Machine-learning estimates, not calculations

We ran ML-estimated r2SCAN+rVV10 on Os(0001)/Er(10-10) and found that its separation work is 4.27 J/m2.